Approximate values from a learned model for possibly hypothetical materials:

bilayer CaI2O4 / ML-r²SCAN+rVV10 (remark: this method failed a lab check) / work of separation 0.45 J/m2